ML-r2SCAN+rVV10 with HSE06 band edges gives CoAl(110) [Pm-3m] on LiCoO2(0001) [R-3m] (remark: this method failed a lab check) an electron barrier height of 2.57 eV.